Estimates, from a fitted model

For each compound: ML-estimated electrical resistivity [μΩ cm]; ML-estimated melting point [K]; ML-estimated Debye temperature [K]; ML-estimated thermal conductivity [W/m·K]; ML-estimated enthalpy of formation [eV/atom]
Pb4Al3Li12 is 72, 921, 290, 11.7, -0.30
AlLa2Ni2 is 75, 1160, 240, 11.2, -0.42
YRu is 11.4, 1854, 280, 69, -0.36
Ho4GeZn is 166, 1462, 240, 1.30, -0.55
Os2NaO6 is 262, 1446, 350, 5.9, -1.2
SnV5 is 156, 1679, 420, 5.3, -0.12
AlTi5Sc6 is 75, 1511, 370, 13.5, -0.16
LaCo is 87, 1107, 180, 9.7, -0.09
PtScAs is 172, 1771, 290, 4.13, -1.2
Nb3PdCa is 32.1, 1592, 280, 26.2, -0.14
Bi2ZnSr is 55, 996, 170, 14.6, -0.54
Na24Ge136 is 88, 713, 280, 10.7, -0.03
MoSbSi is 63, 1759, 450, 14.0, -0.25
Gd0.05La2.95Mn2B2P2.92 is 218, 1744, 330, 3.13, -1.1
FeTi3C4 is 94, 2573, 850, 22.3, -0.68
AsPt2 is 58, 1301, 200, 14.5, -0.27
ScC6 is 45.4, 1994, 680, 51, -0.06
Mo2SrAs2 is 57, 1792, 260, 16.5, -0.58
NbGePd is 138, 1753, 310, 8.3, -0.53
OsY3 is 148, 1521, 220, 1.56, -0.26
Al9Cu2La is 23.0, 1233, 440, 34.2, -0.28
Rh3GdSi is 113, 1829, 320, 10.1, -0.9
Li0.4Sc0.6 is 41.2, 955, 330, 20.8, 0.01
Co2SnTb is 66, 1561, 320, 15.1, -0.46
Ru7C3 (#186) is 71, 1882, 450, 14.6, 0.10
NiAu4 is 7.3, 1191, 190, 101, 0.03
TaGeAs is 196, 1842, 390, 9.5, -0.46
AuNiZr is 55, 1694, 300, 16.8, -0.57
Rh2Al2YC (#139) is 56, 1818, 380, 17.3, -0.8
PbZr2 is 83, 1900, 250, 11.7, -0.46
B3PdN (#221) is 58, 1592, 560, 36.5, -0.31
W2Ga3Zr9N6 is 142, 2219, 430, 7.9, -1.3